Predictions of a model fitted to DFT for real and hypothetical materials

BeSiAs2 (I-42d), (101) surface plane, from the bulk band edges; ML-HSE06; VBM depth below vacuum 5.1 eV
K2PbUS4 (P2/m), (001) surface plane, from the bulk band edges; ML-r²SCAN; VBM depth below vacuum 2.5 eV
CsEu(SeO4)2 (R-3), (0001) surface plane, from the bulk band edges; ML-r²SCAN; VBM depth below vacuum 6.1 eV
CaAl4Nb2O12 (I4/m), (110) surface, from the bulk band edges; ML-HSE06; VBM depth below vacuum 7.4 eV